Estimated by a model fitted to DFT

We ran ML-hybrid DFT (HSE06) on C on O's site next to a vacancy of Be in wurtzite BeO in P63mc and found that its E_bind (positive if bound) for (C_O–Vac_Be)[−] from C_O[+] + Vac_Be[2−] is 3.03 eV. When a nearest-neighbor O_i–P_Zr pair in monoclinic zirconia is calculated with ML-predicted hybrid DFT (HSE06), the E_bind (positive if bound) for (P_Zr–O_i)[+] from P_Zr[+] + O_i[0] is 0.47 eV. When a nearest-neighbor Sr_Hf–Be_Hf pair in monoclinic hafnium oxide is calculated with ML-hybrid DFT (HSE06) (remark: shallow levels aren't counted), the (0/−) acceptor level above the valence band is 1.32 eV. When a nearest-neighbor Fe_Al–Fe_Al pair in corundum (alumina) is calculated with ML-predicted hybrid DFT (HSE06), the E_bind (positive if bound) for (Fe_Al–Fe_Al)[−] from Fe_Al[−] + Fe_Al[0] is 0.39 eV. We ran estimated hybrid DFT (HSE06) on iron interstitial migration in zinc telluride (q=0) and found that its migration barrier is 0.52 eV. When a nearest-neighbor Ge_In–Cd_In pair in bixbyite indium oxide in Ia-3 is calculated with estimated hybrid DFT (HSE06) (remark: shallow levels aren't counted), the (+/0) donor level above the valence band is 0.51 eV. We ran surrogate hybrid DFT (HSE06) on a nearest-neighbor F_i–Si_Ga pair in gallium arsenide and found that its E_bind (positive if bound) for neutral pair from neutral constituents is 1.74 eV. We ran ML-estimated DFT (r2SCAN) on nitrogen interstitial migration in cadmium telluride (q=+1) and found that its migration barrier is 0.86 eV. We ran ML-predicted hybrid DFT (HSE06) on Be on In's site next to Ga on P's site in zinc-blende InP in F-43m and found that its E_bind (positive if bound) for neutral pair from neutral constituents is 1.43 eV. When titanium interstitial migration in 3C-silicon carbide (q=0) is calculated with estimated DFT (r2SCAN), the migration barrier is 2.07 eV. When Zr on Mg's site next to interstitial Ni in MgO in Fm-3m is calculated with ML-estimated hybrid DFT (HSE06) (remark: shallow levels aren't counted), the (3+/2+) triple donor level above the valence band is 2.89 eV. We ran ML-hybrid DFT (HSE06) on a nearest-neighbor Re_Si–B_Si pair in beta-silicon nitride in P6_3/m and found that its E_bind (positive if bound) for EF at the VBM is 0.59 eV.